Surrogate-model predictions

| Crystal | Space group | System | Functional | Migration barrier [eV] |
|---|---|---|---|---|
| SiO2 | P3221 | diffusing H interstitials, q = -1, α-quartz | ML-predicted r2SCAN | 0.75 |